## indium gallium zinc oxide in R3m, Fe_Ga
ML-DFT-HSE06 results
remark: further charges may be stable
transition level above valence band (+1/0): 0.49 eV

## LaAl0.5Y0.5O3/SrHf0.25Sn0.75O3 on LaInO3(001)
an ML model of a dielectric-dependent hybrid with spin–orbit coupling results
remark: this method failed a lab check
electron barrier from the first layer into the second: -2.05 eV

## Cs9K3In3GaF24 in C2
ML-r2SCAN+rVV10 results
electron effective mass: 0.58 m_e

## junction between β-Al0.25In0.25Ga1.5O3 and β-(Al0.375Ga0.625)2O3 on a (010) β-Al0.5Ga1.5O3 substrate
an ML model of a dielectric-dependent hybrid with spin–orbit coupling results
remark: this method failed a lab check
hole barrier from the first layer into the second: 0.02 eV

## tetragonal Si3Ge (112) [diamond structure (110)] on top of cubic Ge (110), lattice match 2
ML-r2SCAN+rVV10 with HSE06 band edges results
valence offset (film less substrate): -0.47 eV

## In3GaAg2Se2S5 in P2_1/c
ML-r2SCAN+rVV10 results
mean lattice thermal conductivity with one isotope of each element at 300 K by the Boltzmann equation in r2SCAN: 0.68 W/(m K)

## bcc calcium, S in dilute solid solution
ML-DFT-r2SCAN results
heat of solution from its element: -2.81 eV

## BaYAsO (11-20) surface in P6_3mc, from the bulk band edges
ML-DFT-r2SCAN results
ionization potential: 3.13 eV

## Ga2AsP in R3m, (11-20) surface
ML-DFT-r2SCAN results
surface energy: 0.79 J/m2

## Zn solute in Ru at 600 K
ML-DFT-r2SCAN results
free energy of segregation to grain boundaries: -0.47 eV

## ScCd7 in Cmcm
ML-DFT-r2SCAN results
estimated band gap: 0.00 eV

## Zr2PtV8 (001) surface in P4/mmm
ML-DFT-r2SCAN results
work function: 3.49 eV

## cubic SrTl (110) on an orthorhombic SiS2 (010) substrate
ML-r2SCAN+rVV10 with HSE06 band edges results
remark: this method failed a lab check
electron barrier: 0.55 eV

## hexagonal ZnO (0001)A/trigonal Er2O2Se (0001) stack
ML-r2SCAN+rVV10 results
remark: this method failed a lab check
work of separation: 2.01 J/m²

## Ba3SrCo4O12 in Pmm2
ML-r2SCAN+U results
formation energy: -1.96 eV/atom

## CoMn2SiO4 in Cm
ML-r2SCAN+U and HSE06 results
static dielectric constant: 11.3

## RhInF6 in P-1, at 300 K
ML-DFT-r2SCAN results
isotopically pure lattice thermal conductivity: 6.8 W/(m K)

## TbB3 in P6_3/mmc
ML-DFT-r2SCAN results
resistivity at 300 K: 21.1 μΩ cm

## Ba3AlAs3 in Cmce
ML-r2SCAN+rVV10 results
bulk modulus: 40.4 GPa

## amorphous 25Al2O3-45SiO2-30SrO (mol%)
ML-DFT-r2SCAN results
remark: a learned potential made the glass
formation energy: -3.14 eV/atom

## Ca2CrTc2O12 in C2/c
ML-DFT-r2SCAN results
formation energy: -2.12 eV/atom

## CuBeGePN4 in I-4, V_N⁰, N-rich
ML-DFT-r2SCAN results
formation energy: 2.94 eV

## YSc5Sn4IrRu in Imm2, V_Sn⁰, Sn-rich
ML-DFT-r2SCAN results
formation energy: 2.94 eV

## MoB on β-Ga2O3(001)
ML-r2SCAN with HSE06 band edges results
remark: this method failed a lab check
electron barrier: 0.50 eV